These calculated values have been blurred a little, so none is exact

With approximate HSE06, we obtain for a N atom occupying an O lattice site paired with H at an interstitial site in tetragonal germania (remark: N_O–H_i(+6) can rearrange into a lower defect; N_O–H_i(+6) may not be converged; the host may rearrange around N_O–H_i(+6); N_O(+5) can rearrange into a lower defect; N_O(+5) may not be converged; the host may rearrange around N_O(+5)) a binding energy (positive if they attract) (N_O(+5) + H_i(+1) → N_O–H_i(+6)) of -1.1 eV.

With approximate HSE06, we obtain for a B atom occupying a Mg lattice site paired with a Ti atom occupying a Mg lattice site in rocksalt magnesia (remark: B_Mg–Ti_Mg can rearrange into a lower defect) a binding energy (positive if they attract) (B_Mg(+1) + Ti_Mg(0) → B_Mg–Ti_Mg(+1)) of 0.24 eV.

With approximate HSE06, we obtain for a substitutional In atom paired with a substitutional Zn atom in diamond cubic silicon a binding energy (positive if they attract) (Fermi level at the valence band's top) of 1.35 eV.

Calculations on a F atom occupying an O lattice site paired with a Li atom occupying a Ga lattice site in monoclinic gallium(III) oxide with approximate HSE06 yield a binding energy (positive if they attract) (F_O(+1) + Li_Ga(-2) → F_O–Li_Ga(-1)) of 1.66 eV.

Calculations on H at an interstitial site paired with a native O interstitial in monoclinic zirconium dioxide with approximate HSE06 yield a binding energy (positive if they attract) (H_i(-1) + O_i(-2) → H_i–O_i(-3)) of -0.05 eV.

Calculations on a fluorine divacancy in calcium fluoride (Fm-3m, #225) with approximate HSE06 yield a binding energy (positive if they attract) (between neutral defects) of 0.14 eV.

Calculations on a Be atom occupying a Ga lattice site paired with Li at an interstitial site in zincblende gallium(III) arsenide (F-43m, #216) with approximate HSE06 yield a binding energy (positive if they attract) (between neutral defects) of 2.24 eV.